monoclinic Ta3SiNi4W2 [Cm]
functional: ML-r²SCAN
ΔH_f: -0.32 eV atom⁻¹

a-Ga0.29Sb0.09Se0.62
functional: ML-r²SCAN+D3
remark: a learned potential made the glass
formation energy per atom: -0.48 eV atom⁻¹

GdCu3O3 [P2221], (001) surface, from the bulk band edges
functional: ML-HSE
ionization potential (IP): 5.62 eV

trigonal CaNa2S2 [P-3m1]
functional: ML-HSE
estimated band gap E_g: 3.99 eV

Pt2B(0001) (P6_3/mmc)/BaMg2Sb2(0001) (P-3m1) Schottky contact
functional: ML-r²SCAN+rVV10 with HSE06 band edges
remark: this method failed a lab check
electron Schottky barrier: 0.40 eV

orthorhombic V7CeO13 [P222_1]
functional: ML-r²SCAN+U
bulk elastic modulus: 186 GPa

Cd2LaNpO6 [P-1]
functional: ML-r²SCAN+U
valence-band hole effective mass: 6.3 mₑ

trigonal Sn6Cu9InAl3 [P-31c], (0001) slab
functional: ML-r²SCAN
γ_surf: 0.51 J/m^2